# Machine-learning estimates for materials that may not exist (not simulated directly)

A (131) slab of Ac2TeO6 [Cmce] (from the bulk band edges) was studied in ML-HSE06, where its valence band maximum below the vacuum level equals 7.16 eV.
LiMnF4 [I41md] was studied in ML-r²SCAN+U, where its effective mass of electrons equals 7.9 mₑ.